# Output of a DFT surrogate for possibly hypothetical materials (not simulated directly)

junction between AlAs and Si<sub>0.9375</sub>Ge<sub>0.0625</sub> (substrate: InP(001)) | ML-HSE06 with spin–orbit coupling (remark: this method failed a lab check) | hole barrier from the first layer into the second: -0.50 eV